* NiAl(110) bonded to bixbyite-structured Y$_{2}$O$_{3}$(110): ML-r2SCAN+rVV10 (remark: this method failed a lab check) W$_{sep}$ 1.32 J m-2
* Mo (space group Im-3m), dilute Ga solute: ML-DFT-r2SCAN heat of solution with respect to the pure elemental solute -0.22 eV
* Ac$_{3}$MnGaS$_{7}$ (space group P6$_{3}$, No. 173): ML-DFT-r2SCAN (remark: without LO-TO splitting) highest optical phonon frequency at Γ 375 cm⁻¹
* amorphous Te-S-Si-As (20 at.% S, 13 at.% Si and 5 at.% As, balance Te): ML-r2SCAN+D3 (remark: a learned potential made the glass) ΔE$_{form}$ -0.09 eV atom⁻¹